Learned estimates of DFT results for possibly hypothetical materials (not simulated directly).

Sn<sub>7</sub>Ni<sub>2</sub>Gd<sub>2</sub>K<sub>2</sub>Ge<sub>8</sub> in P6<sub>3</sub>mc, hexagonal; ML-r²SCAN+rVV10; bulk modulus K: 58 GPa
beta-AlF<sub>3</sub>, Nb<sub>Al</sub> center; ML-r²SCAN with HSE06 band edges (remark: further charges may be stable); ε(0/1-) − E<sub>v</sub>: 8.6 eV